Estimates for ideal, clean interfaces

| formula | theory | remark | work of separation W_sep [J m⁻²] |
|---|---|---|---|
| tetragonal TiAl3(001)/monoclinic Cu2SiS3(010) | ML-predicted r2SCAN+rVV10 | this method failed a lab check: work of separation | 1.95 |
| cubic SrTl(110)/cubic Ba3SnO(110) | ML-predicted r2SCAN+rVV10 | - | 0.75 |
| Ba(110)/TiSi(110) stack | ML-predicted r2SCAN+rVV10 | this method has passed no lab check, and failed one on pairs that react | 1.64 |
| orthorhombic ScAlN2(010) [wurtzite (10-10)]/rhombohedral CuAlO2(11-20) | ML-predicted r2SCAN+rVV10 | - | 1.81 |
| P4/mmm TaRu(101) on Pm-3m FeNi3(100) | ML-predicted r2SCAN+rVV10 | - | 5.01 |
| orthorhombic CoGe2(111)/cubic ScSb(100) | ML-predicted r2SCAN+rVV10 | - | 1.23 |
| cubic Yb(110)/tetragonal Ag2BaGeS4(110) | ML-predicted r2SCAN+rVV10 | this method failed a lab check: work of separation | 2.17 |
| NiAl(110)/Ti-terminated Ti5Si3(0001) stack | ML-predicted r2SCAN+rVV10 | this method has passed no lab check, and failed one on pairs that react | 2.73 |
| cubic KMgF3(100)/antiperovskite Na3OCl(100) | ML-predicted r2SCAN+rVV10 | - | 1.04 |
| TaN(10-10) (P-6m2)/cubic CoAl2O4(100) | ML-predicted r2SCAN+rVV10 | this method failed a lab check: work of separation | 1.77 |
| P63/mmc PtSn(10-10) on P-62m Pt2Ge(10-10) | ML-predicted r2SCAN+rVV10 | - | 2.25 |
| Pt(111)/MoB2(01−12) stack | ML-predicted r2SCAN+rVV10 | this method has passed no lab check, and failed one on pairs that react | 4.08 |